Estimated by a model fitted to DFT

When W_C + V_C complex, q = -2 in SiC (P63mc) (4H) is calculated with surrogate r2SCAN, the migration enthalpy is 4.03 eV. When mobile interstitial Ni in charge state +3 in Al2O3 (corundum) is calculated with surrogate HSE06, the kinetic barrier to long-range diffusion is 3.23 eV.